Predictions of a model fitted to DFT (not calculations).

| Formula | Space group | Case | Functional | Remark | Result |
|---|---|---|---|---|---|
| Fm-3m Ba2MgWO6(110) on P-4m2 InGaSb2(100) [zincblende (110)] | - | - | ML-r²SCAN+rVV10 with HSE06 band edges | - | valence offset (film less substrate) -3.43 eV |
| MgGeAsP (010) | No. 9 | - | ML-r2SCAN meta-GGA | - | ionization energy 5.52 eV |
| ScHf2Ru3 | P4/mmm | - | ML-r2SCAN meta-GGA | - | shear modulus 97 GPa |
| Na2TiMoO6 | R3 | (11-26) surface | ML-DFT (PBEsol) | - | surface energy 0.69 J/m² |
| Ga2AsP(001)–Sn interface | - | - | ML-r2SCAN meta-GGA | - | interface energy 0.50 J/m² |
| ZnO/In0.3125Al0.4375Ga0.25N heterostructure grown on GaN(10−10) | - | - | ML-HSE06 + SOC | this method failed a lab check | electron barrier from the first layer into the second 0.00 eV |
| R3m BaTiO3(11-20) on P42/mnm SnO2(110) | - | - | ML-r²SCAN+rVV10 with HSE06 band edges | - | valence offset (film less substrate) 0.30 eV |
| Sc3In7Bi22Te48 | No. 14 | - | ML-r²SCAN+rVV10 | - | hole mass 0.92 m_e |
| C5H5N3O3 (31-1) | No. 15 | - | ML-r²SCAN+rVV10 | - | surface energy 0.23 J/m² |
| KxAg1−xNbO3 (x = 0.5)/SrZrO3 heterostructure grown on Ba0.5Sr0.5TiO3(001) | - | - | an ML model of a dielectric-dependent hybrid + SOC | this method failed a lab check | hole barrier from the first layer into the second 0.82 eV |
| amorphous HfO2–Mo3Ca interface, with 2 interfacial O atoms per nm² | - | - | ML-r2SCAN meta-GGA | a learned potential made the glass; this method failed a lab check | effective work function 3.37 eV |
| FePd2Au | No. 5 | - | ML-r2SCAN meta-GGA | - | plasma frequency 5.26 eV |
| In2SnO5 | No. 63 | substitutional F impurity at the O site (F_{O}), under the most favorable growth conditions for the defect | ML-r²SCAN with HSE06 band edges | further charges may be stable | formation energy with Fermi level in mid gap -1.31 eV |
| Co3V(PO4)4 | No. 6 | - | ML-r²SCAN+U | - | bulk modulus 61 GPa |
| amorphous 74Ga2O3–26Al2O3 (mol%) | - | - | ML-r2SCAN meta-GGA | a learned potential made the glass | formation energy -2.47 eV/atom |
| KSi2 (10-10) | No. 194 | - | ML-r²SCAN+rVV10 | - | work function 2.33 eV |